Machine-learning estimates, not calculations

ML-predicted r2SCAN+rVV10 gives A15 Nb3Au(100)/B2 NdHg(100) an interface separation energy of 3.2 J m-2.

ML-predicted r2SCAN+rVV10 predicts that tetragonal MnIr(112)/hexagonal Ti(10-11) has an interface separation energy of 5 J m-2.

ML-predicted r2SCAN+rVV10 gives TiAl3-type NbGa3(101)/face-centered cubic Al(111) an interface separation energy of 2.5 J m-2.

ML-predicted r2SCAN+rVV10 gives Mo(110) on Ta-ended TaN(10−12) (tungsten carbide structure) (remark: this method has passed no lab check, and failed one on pairs that react) a work of interfacial separation per unit area of 4.6 J m-2.

ML-predicted r2SCAN+rVV10 predicts that tetragonal Na2HgO2(001)/monoclinic ZrO2(11-1) has an interface separation energy of 0.7 J m-2.

ML-predicted r2SCAN+rVV10 predicts that P212121 GeF2(101) on Cmc21 Al4CO4(110) has an interface separation energy of 1.2 J m-2.

ML-predicted r2SCAN+rVV10 gives trigonal PtSe2(0001)/hexagonal Sc5Ge3(0001) an interface separation energy of 2.3 J m-2.

ML-predicted r2SCAN+rVV10 gives Cmcm NiB(111) on Fd-3m ScNi2(110) an interface separation energy of 4.3 J m-2.

ML-predicted r2SCAN+rVV10 gives cubic Sr3SnO(110)/hexagonal Nb5N6(10-10) an interface separation energy of 1.8 J m-2.

ML-predicted r2SCAN+rVV10 predicts that diamond-structured C(111) covered by Ce(001) (remark: this method failed its lab check) has a work of interfacial separation per unit area of 2.1 J m-2.

ML-predicted r2SCAN+rVV10 predicts that orthorhombic MoP2(010)/hexagonal Ta2GaC(0001) has an interface separation energy of 3.5 J m-2.

ML-predicted r2SCAN+rVV10 gives tetragonal MnIr(110)/hexagonal Nb2GaC(0001) an interface separation energy of 5.2 J m-2.

ML-predicted r2SCAN+rVV10 predicts that zircon GdVO4(110)/cubic Ca3BiN(100) has an interface separation energy of 1.1 J m-2.

ML-predicted r2SCAN+rVV10 predicts that monoclinic InTaO4(110)/cubic CdF2(110) has an interface separation energy of 2 J m-2.

ML-predicted r2SCAN+rVV10 gives N-terminated Ta2N(11−21) covered by CuPd(110) (remark: this method has passed no lab check, and failed one on pairs that react) a work of interfacial separation per unit area of 2.6 J m-2.

ML-predicted r2SCAN+rVV10 predicts that I4/m Zr5Te4(110) on P21/m ZrTe3(001) has an interface separation energy of 0.8 J m-2.

ML-predicted r2SCAN+rVV10 gives orthorhombic Ru4Si3(001)/cubic Ir(110) an interface separation energy of 6 J m-2.

ML-predicted r2SCAN+rVV10 gives bcc Cr(100)/t-ZrO2(001) (remark: this method failed a lab check: work of separation) an interface separation energy of 1.6 J m-2.

ML-predicted r2SCAN+rVV10 predicts that hexagonal Ru(10-10)/rhombohedral In6WO12(11-20) (remark: this method failed a lab check: work of separation) has an interface separation energy of 1.8 J m-2.

ML-predicted r2SCAN+rVV10 predicts that CsCl-type YAg(100)/orthorhombic Cd2GeAs4(001) (remark: this method failed a lab check: work of separation) has an interface separation energy of 2.8 J m-2.

ML-predicted r2SCAN+rVV10 predicts that B-terminated MgB2(0001) covered by Fe(110) (remark: this method has passed no lab check, and failed one on pairs that react) has a work of interfacial separation per unit area of 5.5 J m-2.

ML-predicted r2SCAN+rVV10 gives fcc Cu(100)/tetragonal NiSi3P4(100) (remark: this method failed a lab check: work of separation) an interface separation energy of 2.3 J m-2.

ML-predicted r2SCAN+rVV10 gives B2 TbZn(100)/orthorhombic ZrPtGe(100) an interface separation energy of 3.4 J m-2.

ML-predicted r2SCAN+rVV10 gives cementite-type Cr3C(001)/trigonal SrZn2As2(10-11) (remark: this method failed a lab check: work of separation) an interface separation energy of 2.5 J m-2.